Rough figures, taken from calculations and perturbed at random

approximate HSE gives a defect pair of Ge on a lattice site and an interstitial Cl atom in Si (remark: at or just beyond a band edge in HSE06) a transition level below conduction band (0/-1) of 0.36 eV.
approximate HSE gives La on Hf's site next to Sc on Hf's site in HfO2 (space group Pca21) (remark: the host may rearrange around La_Hf–Sc_Hf(0)) a binding energy (positive if they attract) (La_Hf(0) + Sc_Hf(0) → La_Hf–Sc_Hf(0)) of 1.04 eV.
approximate HSE predicts that a defect pair of N on a lattice site and Si on a lattice site in cubic diamond (C) has a binding energy (positive if they attract) (N_C(0) + Si_C(0) → N_C–Si_C(0)) of 1 eV.
approximate HSE gives N migration by the interstitial mechanism in SrTiO3 (space group I4/mcm) (tetragonal, charge +3) a migration barrier (within the (0 0 1) plane) of 0.87 eV.
approximate r²SCAN gives Nb migration by the vacancy mechanism in Al (space group Fm-3m) (fcc, on Al's site, paired with a vacancy of Al) a migration barrier (in all three dimensions) of 2.33 eV.
approximate HSE predicts that Cl on Se's site next to a vacancy of Se in 2H-WSe2 (space group P63/mmc) has a transition level above valence band (+1/0) of 0.43 eV.
approximate r²SCAN gives P diffusing interstitially in Ge (+1 charge state) a migration barrier (in all three dimensions) of 0.5 eV.
approximate r²SCAN gives In migration by the interstitial mechanism in Sc2O3 (space group Ia-3) (bixbyite, charge +1) a migration barrier (in all three dimensions) of 1.32 eV.
approximate HSE gives a defect pair of a C-for-O substitution and an Y-for-Zr substitution in monoclinic Hf1 O4 Zr1 (space group No. 7) (an ordered alloy) a binding energy (positive if they attract) (between neutral defects) of 2.08 eV.
approximate HSE predicts that a defect pair of a Ga-for-Mg substitution and a Mg vacancy in Mg1 O1 has a transition level below conduction band (+2/+1) of 6.29 eV.
approximate HSE predicts that a defect pair of a F-for-O substitution and a Ga-for-Zr substitution in m-ZrO2 has a binding energy (positive if they attract) (Fermi level at the conduction band's bottom) of 1.28 eV.
approximate HSE predicts that a defect pair of a La-for-Al substitution and an Y-for-Al substitution in sapphire (Al2O3) has a transition level above valence band (+1/0) of 1.04 eV.
approximate HSE gives a defect pair of a C-for-S substitution and a Mo vacancy in molybdenite (MoS2) (space group No. 194) (remark: C_S–v_Mo can rearrange into a lower defect) a transition level above valence band (0/-1) of 0.72 eV.
approximate HSE predicts that a defect pair of an As-for-N substitution and a Cd-for-Ga substitution in Ga1 N1 (remark: As_N–Cd_Ga can rearrange into a lower defect) has a binding energy (positive if they attract) (between neutral defects) of 0.71 eV.
approximate r²SCAN gives Sn migration by the vacancy mechanism in Ni (space group Fm-3m) (fcc, on Ni's site, paired with a vacancy of Ni) a migration barrier (in all three dimensions) of 1.3 eV.
approximate r²SCAN gives Fe diffusing interstitially in rutile TiO2 (+3 charge state, unpaired electrons: 3) (remark: The test that the top is a first-order saddle didn't settle; If the spin changes on the way, to 5 unpaired electrons, the barrier in r2SCAN could be as low as 0.20 eV; In HSE06 the form with 5 unpaired electrons is 0.30 eV lower, and its own barrier is 0.24 eV) a migration barrier (along [0 0 1]) of 0.9 eV.
approximate HSE gives Be on Al's site next to a vacancy of As in zinc-blende AlAs (space group F-43m) (remark: the host may rearrange around Be_Al–v_As(-2)) a binding energy (positive if they attract) (Be_Al(-1) + v_As(-1) → Be_Al–v_As(-2)) of -0.33 eV.
approximate HSE predicts that N on P's site next to interstitial H in zinc-blende GaP (space group F-43m) has a binding energy (positive if they attract) (N_P(0) + H_i(-1) → N_P–H_i(-1)) of 0.97 eV.
approximate r²SCAN gives diffusion of O-site Cl via O vacancies in tetragonal SnO (+3 charge state) (remark: The lowest form's or the saddle's largest moves, in the smaller cell and then in HSE06, add up to over 0.8 Å, so HSE06's value is less sure) a migration barrier (within the (0 0 1) plane) of 1.13 eV.
approximate HSE gives a defect pair of an O-for-F substitution and a Ca vacancy in cubic Ca1 F2 (space group No. 225) (remark: O_F–v_Ca can rearrange into a lower defect; the host may rearrange around O_F(+1); the host may rearrange around v_Ca(+1); a lower state of v_Ca(+1) may be missing) a binding energy (positive if they attract) (O_F(+1) + v_Ca(+1) → O_F–v_Ca(+2)) of 2.28 eV.
approximate r²SCAN predicts that In diffusing interstitially in α-quartz GeO2 (+3 charge state) has a migration barrier (along [0 0 1]) of 0.43 eV.
approximate r²SCAN predicts that Au diffusing interstitially in wurtzite BeO (+1 charge state) has a migration barrier (within the (0 0 1) plane) of 0.97 eV.
approximate r²SCAN gives La diffusing interstitially in rhombohedral YOF (+3 charge state) (remark: In r2SCAN the search met a form with two or more host atoms on other elements' sites, 3.7 eV under the path's top) a migration barrier (within the (0 0 1) plane) of 3.77 eV.
approximate r²SCAN gives Li diffusing interstitially in Al1 N1 (+1 charge state) a migration barrier (along [0 0 1]) of 2.22 eV.